Machine-learning estimates for materials that may not exist (not simulated directly).

ML-r2SCAN and r2SCAN+rVV10 predicts that TaCuAg2Te4 (P-42m) has a static dielectric constant of 8.
ML-r2SCAN and r2SCAN+rVV10 gives MgSi3S2Xe4F30 (I4) a static dielectric constant of 4.5.
ML-r2SCAN meta-GGA gives Mo2ErKO8 (Pbcn) a static dielectric constant of 9.
ML-r2SCAN meta-GGA predicts that DySb2O4Br (P4/mmm) has a static dielectric constant of 29.
ML-r2SCAN+U and HSE06 gives TbH3Mn3O6 (P21) a static dielectric constant of 12.
ML-r2SCAN meta-GGA gives KCPN4H (P-1) a static dielectric constant of 5.5.
ML-r2SCAN meta-GGA predicts that HfCuTlS3 (Pnma) has a static dielectric constant of 28.
ML-r2SCAN+U and HSE06 predicts that Fe2ZrF10 (Pc) has a static dielectric constant of 9.
ML-r2SCAN+U and HSE06 predicts that Ni2CoTi3(PO4)6 (R3) has a static dielectric constant of 10.
ML-r2SCAN+rVV10 and HSE06 gives SrCd5In6Se4S11 (P-1) a static dielectric constant of 11.
ML-r2SCANh predicts that Hf3ZrMo2O10 (Aem2) has a static dielectric constant of 18.
ML-r2SCAN and r2SCAN+rVV10 gives AlMnCa2As3 (C2/c) a static dielectric constant of 16.
ML-r2SCAN meta-GGA gives KSrPO4 (potassium strontium phosphate) (Pnma) a static dielectric constant of 9.
ML-r2SCAN+U and HSE06 predicts that hexagonal perovskite rubidium nickel chloride has a static dielectric constant of 7.
ML-HSE06 hybrid DFT gives Nb2Ca4O9 (P-3c1) a static dielectric constant of 14.
ML-HSE06 hybrid DFT gives Fe2Cs2GeTeO9 (P21/m) a static dielectric constant of 11.
ML-r2SCAN+U and HSE06 predicts that In2NiGeO6 (R3) has a static dielectric constant of 12.
ML-r2SCAN meta-GGA predicts that Tb3O3Se (R-3) has a static dielectric constant of 15.
ML-r2SCAN meta-GGA gives AlLi5Si2O8 (Pc) a static dielectric constant of 5.7.
ML-r2SCAN meta-GGA gives Bi2DyO4Br (P4/mmm) a static dielectric constant of 24.
ML-r2SCAN meta-GGA gives Al4Sc8Sr3O21 (Cc) a static dielectric constant of 19.
ML-r2SCAN meta-GGA predicts that HgSc2SiOS3 (Cm) has a static dielectric constant of 18.
ML-r2SCAN meta-GGA predicts that Zn2P2O7 (zinc diphosphate) (C2) has a static dielectric constant of 7.
ML-r2SCAN and HSE06 gives Y6Zr4Ti2O21 (C2/c) a static dielectric constant of 28.